Surrogate-model predictions

monoclinic HfO2 (P21/c), Al on Hf's site next to Se on O's site by surrogate HSE06 hybrid DFT → pair binding energy for Al_Hf (q = +1) + Se_O (q = +6) → (Al_Hf–Se_O) (q = +7) (energy released on pairing) 3.64 eV
bixbyite In2O3, H–H defect pair (H_i–H_i) by ML-HSE06 hybrid DFT → pair binding energy for neutral defects (energy released on pairing) -0.28 eV
4H-SiC (P63mc), Ga on Si's site next to Ti on C's site by estimated HSE06 hybrid DFT (remark: shallow levels aren't counted) → E(0/1-) - E_VBM 1.8 eV
w-AlN, Ca–Sn defect pair (Ca_Al–Sn_Al) by ML-HSE06 hybrid DFT → pair binding energy for neutral defects (energy released on pairing) 4.2 eV
wurtzite ZnO (P6_3mc, No. 186), Nb–Te defect pair (Nb_Zn–Te_O) by ML-estimated HSE06 hybrid DFT (remark: shallow levels aren't counted) → E_CBM - E(2+/1+) 0.56 eV
tetragonal rutile SnO2, Fe–Sn defect pair (Fe_Sn–Sn_i) by ML-HSE06 hybrid DFT → pair binding energy for Fermi energy at mid-gap (energy released on pairing) 1.22 eV
monoclinic ZnGaInO4 (P2/m, No. 10), Ag–F defect pair (Ag_Ga–F_O), an ordered alloy by ML-predicted HSE06 hybrid DFT (remark: shallow levels aren't counted) → E(1+/0) - E_VBM 0.48 eV
hexagonal BN, K–La defect pair (K_B–La_B) by ML-HSE06 hybrid DFT → pair binding energy for Fermi energy at the conduction band edge (energy released on pairing) 0.78 eV